Surrogate-model predictions

estimated r²SCAN+rVV10 predicts that Pt (001)/FeB-type TiSi (001) (remark: this method has passed no lab check, and failed one on pairs that react) has a work of separation of 4.97 J/m². estimated r²SCAN+rVV10 predicts that Fm$\bar{3}$m RbF (100) with an I4/mcm Fe$_{2}$B (001) overlayer (remark: this method failed a lab check: work of separation) has a work of separation of 0.38 J/m². estimated r²SCAN+rVV10 predicts that P4/mmm MnPt (101) with a P6$_{3}$/mmc Co (10$\bar{1}$1) overlayer has a work of separation of 4.06 J/m². estimated r²SCAN+rVV10 predicts that P$\bar{4}$m2 Ga$_{2}$AsP (112) [zincblende (110)] with a Fd$\bar{3}$m HfMo$_{2}$ (110) overlayer (remark: this method failed a lab check: work of separation) has a work of separation of 3.44 J/m². estimated r²SCAN+rVV10 gives Al (111)/wurtzite-type ZnO (10$\bar{1}$0) (remark: this method failed a lab check: a work of adhesion's change between two substrates) a work of separation of 1.6 J/m². estimated r²SCAN+rVV10 predicts that Fd-3m SrPd2(100) on I-4 ZnIn2Te4(100) (remark: this method failed a lab check: work of separation) has a work of separation of 1.95 J/m². estimated r²SCAN+rVV10 gives P$\bar{3}$m1 Ta$_{2}$C (10$\bar{1}$0) with an I4/mcm Hf$_{2}$Si (101) overlayer a work of separation of 4.84 J/m². estimated r²SCAN+rVV10 gives Fm$\bar{3}$m KBr (110) with a Fd$\bar{3}$m HfMo$_{2}$ (110) overlayer (remark: this method failed a lab check: work of separation) a work of separation of 0.68 J/m². estimated r²SCAN+rVV10 predicts that Fm$\bar{3}$m Pt (111) with a P4$_{1}$32 Ta$_{3}$Al$_{2}$C (100) overlayer has a work of separation of 5.28 J/m². estimated r²SCAN+rVV10 predicts that I4$_{1}$/amd LuPO$_{4}$ (110) with an Im$\bar{3}$m Ta (110) overlayer (remark: this method failed a lab check: work of separation) has a work of separation of 1.41 J/m². estimated r²SCAN+rVV10 predicts that R$\bar{3}$m Bi$_{2}$GeTe$_{4}$ (0001) with a Pm$\bar{3}$m YMg (100) overlayer (remark: this method failed a lab check: work of separation) has a work of separation of 2.41 J/m². estimated r²SCAN+rVV10 gives P4mm BaTiO$_{3}$ (110) with a Pm$\bar{3}$m Ti$_{3}$InN (110) overlayer (remark: this method failed a lab check: work of separation) a work of separation of 3.05 J/m². estimated r²SCAN+rVV10 predicts that W (110)/monoclinic tungsten trioxide-type WO$_{3}$ (010) (remark: this method failed a lab check: a work of adhesion's change between two substrates) has a work of separation of 1.86 J/m². estimated r²SCAN+rVV10 gives Immm V$_{3}$B$_{4}$ (001) with a Fd$\bar{3}$m LaRu$_{2}$ (110) overlayer a work of separation of 4.81 J/m². estimated r²SCAN+rVV10 gives C2/m Pt$_{3}$Si (10$\bar{1}$) with a P6$_{3}$/mcm Sc$_{5}$Si$_{3}$ (10$\bar{1}$0) overlayer a work of separation of 4.57 J/m². estimated r²SCAN+rVV10 predicts that Pmmn Cu$_{3}$Al (100) with a R$\bar{3}$m As (0001) overlayer has a work of separation of 1.14 J/m². estimated r²SCAN+rVV10 gives P6/mmm BaAg$_{5}$ (0001) with a Pm$\bar{3}$m FeCo (110) overlayer a work of separation of 2.43 J/m². estimated r²SCAN+rVV10 predicts that R$\bar{3}$m NaN$_{3}$ (01$\bar{1}$2) with a P6$_{3}$/mmc Tm (10$\bar{1}$0) overlayer (remark: this method failed a lab check: work of separation) has a work of separation of 1.33 J/m². estimated r²SCAN+rVV10 gives P-4m2 AlInAs2(100) [zincblende (110)] on R-3m RbLaS2(10-14) a work of separation of 0.66 J/m². estimated r²SCAN+rVV10 gives P6/mmm ZrB$_{2}$ (11$\bar{2}$0) with a P4/mmm MnPd (110) overlayer a work of separation of 3.51 J/m². estimated r²SCAN+rVV10 predicts that Pnma GdAlO$_{3}$ (110) with a Pm$\bar{3}$m TbZn (110) overlayer (remark: this method failed a lab check: work of separation) has a work of separation of 1.68 J/m². estimated r²SCAN+rVV10 predicts that CuPd (110)/Si$_{3}$N$_{4}$ (10$\bar{1}$0) (α-silicon nitride type) (remark: this method failed its lab check) has a work of separation of 2.3 J/m². estimated r²SCAN+rVV10 predicts that C2/c NdB$_{3}$O$_{6}$ (10$\bar{1}$) with an I4/mcm Ta$_{2}$B (001) overlayer (remark: this method failed a lab check: work of separation) has a work of separation of 1.81 J/m². estimated r²SCAN+rVV10 gives P-6m2 MoP(0001) on R-3c InF3(01-12) (remark: this method failed a lab check: work of separation) a work of separation of 2.23 J/m².